Q: What does ML-DFT (r2SCAN) give for Mn1 O1 S6 Y4 in P6₃mc, hexagonal?
A: The magnon bandwidth is 17.7 meV.

Q: What does ML-DFT (r2SCAN) give for Ga1 P2 Y8 in C2/m, monoclinic?
A: The 11 component of the elastic stiffness tensor in Voigt notation is 93 GPa.

Task: estimate the ML-DFT (r2SCAN) result for CrMnIrCu in F-43m.
Answer: 44 component of the elastic stiffness tensor in Voigt notation 123.0 GPa

Task: estimate the ML-r2SCAN+rVV10 result for KDySe2 in R-3m (at 300 K).
Answer: phonon frequency below which 50% of the heat is carried 60.2 1/cm

Q: What does ML-DFT (r2SCAN) give for Gd15Bi16InO48 in R3?
A: The highest figure of merit for piezoelectric energy harvesting is 4.20 GPa.

Q: What does ML-r2SCAN+U+rVV10 shifted to the HSE06 gap give for Br4 K1 Mn1 Rb1 in P2₁/m, monoclinic?
A: The reciprocal dispersive power is 32.9.

Q: What does ML-r2SCAN+rVV10 with HSE06 band edges give for the HfO₂(010) [Pbca]/Gd₂Sn₂O₇(110) heterojunction (remark: 4f levels left out)?
A: The ΔE_c (film relative to the substrate) is 1.33 eV.

Task: estimate the ML-r2SCAN+rVV10 result for WSe₂(0001) covered by CrB(010).
Answer: shortest interfacial contact distance 2.38 Å